Learned estimates of DFT results for materials that may not exist (not simulated directly).

When the (101) surface of SrB4 (Pnnm) is calculated with ML-RPBE, the OH adsorption energy (RPBE) is -1.9 eV.

When the (111) surface plane of Ir12FeMn3 (P4/mmm, no. 123) is calculated with ML-RPBE, the CO adsorption energy (RPBE) is -1.9 eV.

When the (101) surface plane of TaLa3O7 (Cmcm, no. 63) is calculated with an ML model of the study of adsorption in HSE06+D4 (starting from r²SCAN's structures), the OH adsorption energy (HSE06+D4) is 0.9 eV.

When the (010) surface plane of Fe3MnZr2 (Cm, no. 8) is calculated with ML-RPBE, the RPBE ΔE_ads(*C) is 0.7 eV.

We ran ML-BEEF-vdW, on RPBE's structures on the (201) surface plane of Ba14AsRh2N2 (P4/mmm, no. 123) and found that its adsorption energy ΔE_H calculated with the BEEF-vdW functional is -0.7 eV.

We ran an ML model of the study of adsorption in HSE06+D4 (starting from r²SCAN's structures) on the (131) surface plane of Ti6N5 (C2/m, no. 12) and found that its H2O adsorption energy (HSE06+D4) is -0.9 eV.

When the (1-10) surface plane of C11H13N3O9Zn (P-1, no. 2) is calculated with an ML model of the study of adsorption in HSE06 (starting from r²SCAN's structures), the OH adsorption energy (HSE06) is 1.6 eV.

When the (101) surface plane of Zn4MgCa3 (P4/mmm, no. 123) is calculated with an ML model of the study of adsorption in HSE06 (starting from r²SCAN's structures), the HSE06-calculated sulfur adsorption energy ΔE_S is -2.6 eV.

We ran ML-BEEF-vdW, on RPBE's structures on the (10-10) surface plane of La4As3Se (P-3m1, no. 164) and found that its adsorption energy ΔE_H calculated with the BEEF-vdW functional is -0.4 eV.

When the (10-14) surface plane of Ti2ON (R-3m, no. 166) is calculated with ML-r²SCAN, the OH adsorption energy (r2SCAN) is -1.6 eV.

When the (10-1) surface plane of Zr2UK2S6 (C2/m, no. 12) is calculated with ML-RPBE, the RPBE ΔE_ads(*O) is -0.7 eV.

We ran ML-r²SCAN on the (012) surface plane of BiSn4Sb (Pmmm, no. 47) and found that its ΔE_N* (r2SCAN) is 1.2 eV.

We ran ML-RPBE on the (100) surface plane of CuAsBi (C2/m, no. 12) and found that its RPBE ΔE_ads(*H) is 0.5 eV.

When the (01-18) surface plane of Am4CN3 (R-3m, no. 166) is calculated with ML-r²SCAN, the H2O adsorption energy (r2SCAN) is -0.7 eV.

We ran ML-r²SCAN on the (10-10) surface of MgPtB (P6222) and found that its CO adsorption energy (r2SCAN) is -1.6 eV.

When the (0001) surface plane of Al3Nb3C5 (P63/mmc, no. 194) is calculated with ML-BEEF-vdW, on RPBE's structures, the adsorption energy ΔE_ads of CO calculated with the BEEF-vdW functional is -1.2 eV.